Output of a DFT surrogate for materials that may not exist:

| compound | symmetry | functional | average electron effective mass [mₑ] |
|---|---|---|---|
| Cu₃H₁₂C₁₆NF₂ | #14 | ML-r²SCAN+rVV10 | 3.3 |
| Zn₂OS₂ | #164 | ML-r²SCAN+rVV10 | 0.33 |
| ordered Cs₀.₅K₀.₅F | #12 | ML-r2SCAN | 0.48 |
| FrRbH12IN4Cl | C2/c | ML-r²SCAN+rVV10 | 0.40 |
| YNbPt2Sn2 | Pmn21 | ML-r2SCAN | 0.83 |
| Cs₂PbTeSe | #11 | ML-r²SCAN+rVV10 | 0.42 |
| SrMg(TeO₃)₂ | #14 | ML-r2SCAN | 1.98 |
| CuGa2GeO6 | P1 | ML-r2SCAN | 8.9 |
| Cs₃Rb₁₂In₃Ga₃As₁₁ | #194 | ML-r²SCAN+rVV10 | 0.220 |
| S12Zn16O5 | P-1 | ML-r²SCAN+rVV10 | 0.29 |
| Fe₂OH₃ | #74 | ML-r²SCAN+U | 2.12 |
| AgHg₂TeI₂O | #11 | ML-r²SCAN+rVV10 | 0.82 |
| Ca5Mn3O12F | P63/m | ML-r²SCAN+U | 7.9 |
| (H₃O)HgF₃ | #4 | ML-r²SCAN+rVV10 | 0.57 |
| La5Si2O8(ZrO3)3F | P-1 | ML-r2SCAN | 6.2 |
| ScWTaO₆ | #113 | ML-r²SCAN+U | 2.02 |
| NaLiZnTe2 | P2/m | ML-HSE06 with spin-orbit coupling where it matters, over all directions | 0.250 |
| CaTiMoO₆ | #102 | ML-r2SCAN | 2.11 |
| LaBi15O24 | Pm | ML-HSE06 with spin-orbit coupling where it matters, over all directions | 0.48 |
| Lu₃La₁₃O₂₄ | #1 | ML-r2SCAN | 0.70 |
| KTl(SO₄)₂ | #155 | ML-r2SCAN | 1.07 |
| Ge5Te4Se | Imm2 | ML-r²SCAN+rVV10 | 0.203 |
| Mg₂TaNi₃Sb₃ | #9 | ML-r²SCAN, without spin-orbit coupling | 0.94 |
| NiTi(PO4)2 | Pnnm | ML-r²SCAN+U | 8.2 |
| Sr₄Be₄Si₁₉ | #9 | ML-r2SCAN | 0.51 |
| NaLi3Hg4O4 | P-1 | ML-r²SCAN+rVV10 | 0.62 |
| C₂₁H₁₈Te₇ | #1 | ML-r²SCAN+rVV10 | 1.88 |
| ordered Mg₀.₇₅Cd₀.₂₅O | #8 | ML-r2SCAN | 0.34 |
| Sr6Mg3Sn3Te5Se10 | C2/c | ML-r²SCAN+rVV10 | 0.46 |
| Sr₂PbAmO₆ | #2 | ML-r2SCAN | 1.49 |
| Cs₅PaS₅ | #5 | ML-r²SCAN+rVV10 | 14.2 |
| YAgF4 | I41/amd | ML-r2SCAN | 0.59 |